Surrogate-model predictions

{"formula": "Rh(001)/ilmenite-structured MgTiO3(10−14) interface", "xc": "surrogate r²SCAN+rVV10", "remark": "this method failed a lab check: a work of adhesion's change between two substrates", "ideal work of separation (W_sep) [J m-2]": 1.34}
{"formula": "P4/mmm TiAl(110) with a Fd-3m YPt2(110) overlayer", "xc": "surrogate r²SCAN+rVV10", "separation work [J m-2]": 3.61}
{"formula": "P63/mmc MnAs(10-10) with an I4/mmm NbGa3(001) overlayer", "xc": "surrogate r²SCAN+rVV10", "separation work [J m-2]": 2}
{"formula": "Fm-3m YH2(111) with a P4/mmm CuAu(101) overlayer", "xc": "surrogate r²SCAN+rVV10", "separation work [J m-2]": 2.07}